Machine-learning estimates, not calculations

zinc-blende GaSb, missing Ga atom beside Li on the Ga site | ML-predicted HSE06 | binding energy associated with Li_Ga(-2) + v_Ga(-2) → Li_Ga–v_Ga(-4): -0.55 eV
hafnon, HfSiO4, Na in place of one Hf atom beside Al replacing a Si atom | ML-HSE06 | complex binding energy, Al_Si(0) + Na_Hf(0) → Al_Si–Na_Hf(0): 0.69 eV
2H-WSe2 in P63/mmc, nearest-neighbour configuration of the Cl-on-Se substitution and substitutional As on the Se site | ML-estimated HSE06 | binding energy (positive if they attract) (As_Se(-1) + Cl_Se(+1) → As_Se–Cl_Se(0)): 0.51 eV
InGaZnO4 in P2/m, substitutional yttrium on the indium sublattice beside a tin atom occupying an indium site, an ordered alloy | ML-predicted HSE06 | energy released by the reaction Sn_In(+1) + Y_In(0) → Sn_In–Y_In(+1): 0.04 eV
wurtzite GaN, Li_i defect adjacent to an interstitial N atom | ML-predicted HSE06 | binding energy of the complex formed via Li_i(+1) + N_i(+1) → Li_i–N_i(+2): -0.36 eV
orthorhombic Si2N2O, first-neighbour pair formed by Na occupying one Si site and one F atom in place of a host N atom | estimated HSE06 | binding energy (positive if they attract) (F_N(+2) + Na_Si(-2) → F_N–Na_Si(0)): 4.39 eV
3C-GaP, Mn_i interstitial beside a Cl atom occupying a P site | ML-estimated HSE06 | pair binding energy (Cl_P(0) + Mn_i(-1) → Cl_P–Mn_i(-1)): 0.8 eV
cubic Y2O3, Si occupying one Y site immediately neighbouring Li occupying one Y site | ML-predicted HSE06 | binding energy for E_F pinned at the conduction band's bottom: -0.1 eV
bromellite (BeO), complex of Sr on the Be site and a Li interstitial | ML-HSE06 | energy released by the reaction Sr_Be(0) + Li_i(-1) → Sr_Be–Li_i(-1): 1.51 eV
cubic ZnTe, complex of a vacancy on the Te sublattice and a single Te vacancy at nearest-neighbour separation | surrogate HSE06 | stabilization energy of the pair in v_Te(0) + v_Te(+2) → v_Te–v_Te(+2): 0.42 eV
diamond cubic Si in Fd-3m, interstitial Mn paired with a N_i interstitial | ML-HSE06 | neutral complex dissociation energy: 2.47 eV
β-Ga2O3 in C2/m, As_Ga-C_Ga pair | ML-estimated HSE06 | binding energy (positive if they attract) (As_Ga(0) + C_Ga(+1) → As_Ga–C_Ga(+1)): 0.97 eV
bixbyite In2O3 in Ia-3, Be on In's site next to Ge on In's site | ML-predicted HSE06 | neutral-state association energy: 1.9 eV
rhombohedral LaAlO3, one Nb atom in place of a host La atom and C at a site normally held by O on neighbouring sites | ML-predicted HSE06 | complex binding energy with E_F at the conduction band's bottom: 0.51 eV
β-Si3N4, Be on Si's site next to C on N's site | estimated HSE06 | pair binding energy for a Fermi level at the valence band's top: 3.52 eV
SiGe, ordered as zinc blende (the real alloy is random), O_Ge substitutional defect next to a single H interstitial | estimated HSE06 | binding energy for E_F pinned at the conduction band's bottom: 1.4 eV
rutile TiO2, first-neighbour pair formed by substitutional Al on the Ti site and a single C atom replacing O | surrogate HSE06 | binding energy (positive if they attract) (Al_Ti(-1) + C_O(-2) → Al_Ti–C_O(-3)): -0.26 eV
diamond-cubic Ge in Fd-3m, Si on Ge's site next to interstitial vanadium (V, which isn't a vacancy) | ML-HSE06 | pair binding energy (energy cost of separating the pair) for Fermi level at the conduction band minimum: 0.13 eV
2H-MoS2 in P63/mmc, Ga on Mo's site next to interstitial C | surrogate HSE06 | binding energy (positive if they attract) (Fermi level at the valence band's top): 1.87 eV
alpha-quartz SiO2, complex of iron on the silicon site and a Na_i interstitial | surrogate HSE06 | complex binding energy with E_F at mid-gap: 1.26 eV
cuprite Cu2O, substitutional Be on the Cu sublattice next to La replacing a Cu atom | ML-predicted HSE06 | Fermi-level-dependent binding energy at the conduction band's bottom: 0.18 eV
C in Fd-3m, nearest-neighbour configuration of one Si atom in place of a host C atom and Pd occupying one C site | ML-HSE06 | energy released by the reaction Pd_C(-1) + Si_C(0) → Pd_C–Si_C(-1): -0.28 eV
cubic ZnS, substitutional Si on the Zn sublattice next to a Mn interstitial | ML-HSE06 | binding energy of the complex formed via Si_Zn(0) + Mn_i(0) → Si_Zn–Mn_i(0): 1.02 eV
zinc-blende AlAs in F-43m, Be on Al's site next to interstitial Ni | estimated HSE06 | binding energy of the pair in charge state -1: 0.23 eV